K8CaSc6GeS16 (P2/m, monoclinic), W_Sc defect; ML-r2SCAN with HSE06 band edges (remark: further charges may be stable); transition level ε(0/+1) measured from the VBM 1.30 eV
RaMoO4 (P2/c, monoclinic), Gd_Ra defect; ML-HSE06 (remark: further charges may be stable; 4f levels left out); transition level ε(0/+1) measured from the VBM 3.80 eV
WMoS4 (Amm2, orthorhombic), Cl_S defect; ML-HSE06 (remark: further charges may be stable); transition level ε(0/+1) measured from the VBM 1.00 eV
Al4PdC4 (P63mc, hexagonal), C_i defect; ML-r2SCAN with HSE06 band edges (remark: further charges may be stable); transition level ε(0/+1) measured from the VBM 0.71 eV
chalcopyrite CuAlTe2, Nb_Cu defect; ML-r2SCAN+rVV10 with HSE06 band edges (remark: further charges may be stable); transition level ε(0/+1) measured from the VBM 0.77 eV
Ba3Al2P4 (C2/c), Al on P's site; ML-HSE06 (remark: further charges may be stable); transition level ε(0/+1) measured from the VBM 0.66 eV
Mg2GeS4 (P1, triclinic), Ge_Mg defect; ML-HSE06 (remark: further charges may be stable); transition level ε(0/+1) measured from the VBM 1.52 eV
Al3Ga3As4P2 (I-42d), interstitial Al; ML-r2SCAN+rVV10 with HSE06 band edges (remark: further charges may be stable); transition level ε(0/+1) measured from the VBM 2.04 eV
Ca(SSiN)2 (C2/c, monoclinic), S_N defect; ML-HSE06 (remark: further charges may be stable); transition level ε(0/+1) measured from the VBM 3.17 eV
Ca4Sb2O (I4/mmm, tetragonal), W_Sb defect; ML-r2SCAN+rVV10 with HSE06 band edges (remark: further charges may be stable); transition level ε(0/+1) measured from the VBM 0.32 eV
Zn2GeSnP4 (I-4, tetragonal), Tm_Zn defect; ML-HSE06 (remark: further charges may be stable; 4f levels left out); transition level ε(0/+1) measured from the VBM 1.72 eV
Mg2HgS3 (Fdd2, orthorhombic), Fe_Mg defect; ML-r2SCAN with HSE06 band edges (remark: further charges may be stable); transition level ε(0/+1) measured from the VBM 1.42 eV
BeS (P63mc), S on Be's site; ML-DD-RSH-CAM (remark: further charges may be stable); transition level ε(0/+1) measured from the VBM 1.42 eV
NaVO2F2 (P21), Ca on Na's site; ML-HSE06 (remark: further charges may be stable); transition level ε(0/+1) measured from the VBM 2.74 eV
LuSb3O9 (Cmcm, orthorhombic), W_Sb defect; ML-DD-RSH-CAM (remark: further charges may be stable); transition level ε(0/+1) measured from the VBM 3.98 eV
Ga2AsP (I-42d, tetragonal), As_i defect; ML-r2SCAN+rVV10 with HSE06 band edges (remark: further charges may be stable); transition level ε(0/+1) measured from the VBM 0.84 eV
C6H8CdN10S2 (P21/c, monoclinic), Br_H defect; ML-HSE06 (remark: further charges may be stable); transition level ε(0/+1) measured from the VBM 1.52 eV
B3 MgS, F_S defect; ML-r2SCAN with HSE06 band edges (remark: further charges may be stable); transition level ε(0/+1) measured from the VBM 3.59 eV
Mg4Se3Te (Pmn21, orthorhombic), Cl_Te defect; ML-DD-RSH-CAM (remark: further charges may be stable); transition level ε(0/+1) measured from the VBM 3.71 eV
Ca6SeTe5 (C2/m, monoclinic), V_Te defect; ML-HSE06 (remark: further charges may be stable); transition level ε(0/+1) measured from the VBM 2.01 eV
CsFeSe2 (Immm, orthorhombic), Se_Cs defect; ML-r2SCAN with HSE06 band edges (remark: further charges may be stable); transition level ε(0/+1) measured from the VBM 0.61 eV
CaCl2 (I-42m, tetragonal), O_Cl defect; ML-r2SCAN with HSE06 band edges (remark: further charges may be stable); transition level ε(0/+1) measured from the VBM 1.77 eV
Mg4V2O9 (P21), Li on Mg's site; ML-DD-RSH-CAM (remark: further charges may be stable); transition level ε(0/+1) measured from the VBM 1.61 eV
Ca3VN3 (Cmcm, orthorhombic), H_i defect; ML-HSE06 (remark: further charges may be stable); transition level ε(0/+1) measured from the VBM 0.89 eV